formula & symmetry & case & theory & remark & (-/0) CTL above the VBM [eV] \\
\hline
NiCr2S4 & C2/m, No. 12 & As_S & ML-r2SCAN+rVV10 with HSE06 band edges & further charges may be stable & 0.38 \\
HgCd2SeS2 & Cmc21, No. 36 & Li_Hg & ML-HSE06 & further charges may be stable & 0.05 \\
YSc3O6 & P21/m, No. 11 & vanadium on the scandium site & ML-r2SCAN with HSE06 band edges & further charges may be stable & 3.65 \\
ZnMo2O5 & Cm, No. 8 & Mo_Zn & ML-r2SCAN with HSE06 band edges & further charges may be stable & 1.77 \\
Sr2ZnGeS4 & I-42m, No. 121 & v_Sr & ML-HSE06 & further charges may be stable & 0.25 \\
NbSbO4 & Pna21 & interstitial H & ML-DD-RSH-CAM & further charges may be stable & 3.77 \\
Be4Te3Se & R3m, No. 160 & v_Be & ML-r2SCAN+rVV10 with HSE06 band edges & further charges may be stable & 0.24 \\
Ag2VO2(AsO4) & P-1, No. 2 & N_O & ML-DD-RSH-CAM & further charges may be stable & 2.15 \\